formula; symmetry; case; method; result
La3ScTa12O36; No. 146; -; ML-r²SCAN; ion-clamped dielectric constant 5.03
Nb; Im-3m; dilute Al solute; ML-r²SCAN; E_sol relative to the pure solute element -0.75 eV
Nb5Ni4P4; No. 87; neutral missing Ni atom (v_Ni), Ni-rich; ML-r²SCAN; E_f 1.14 eV
CaMgCo5Ge3B4; No. 156; -; ML-r²SCAN; mean linear CTE at 300 K 9.7 10⁻⁶/K